# Properties predicted by machine learning for possibly hypothetical materials

* CuPtF<sub>6</sub> (R-3), (01-12) facet, from the bulk band edges: ML-HSE ionization energy 9.65 eV